According to ML-r2SCAN meta-GGA, Li2Pa6Ga2SeO18 (P-3m1) has a conduction-band effective mass of 8.1 m₀.

According to ML-r²SCAN+rVV10, InKFr<sub>2</sub>Br<sub>6</sub> (P-3m1) has a conduction-band effective mass of 0.57 m₀.

According to ML-r²SCAN+U, Cr<sub>2</sub>Al<sub>3</sub>Cu<sub>5</sub>O<sub>10</sub> (C2/m) has a conduction-band effective mass of 1.64 m₀.

According to ML-r²SCAN+U+rVV10, C<sub>8</sub>H<sub>18</sub>N<sub>2</sub>O<sub>12</sub>Te<sub>2</sub>V<sub>2</sub> (P-1) has a conduction-band effective mass of 15.3 m₀.

At the ML-r²SCAN+rVV10 level, CsTlI4 (P21/c) shows a conduction-band effective mass of 0.77 m₀.

According to ML-r²SCAN+U, VGaSe<sub>2</sub>O<sub>8</sub> (P2<sub>1</sub>/c) has a conduction-band effective mass of 10.0 m₀.

At the ML-r2SCAN meta-GGA level, Pb<sub>5</sub>Sr<sub>4</sub>Ba<sub>6</sub>O<sub>15</sub> (P-1) shows a conduction-band effective mass of 0.88 m₀.

According to ML-r2SCAN meta-GGA, Hg5Ga6O14 (Cmc21) has a conduction-band effective mass of 0.235 m₀.